Approximate values from a learned model for possibly hypothetical materials (not simulated directly).

compound & symmetry & functional & magnetic moment per atom [μB/atom] \\
\hline
AlInLi2Se4 & I-4, no. 82 & ML-r²SCAN+rVV10 & 0.000 \\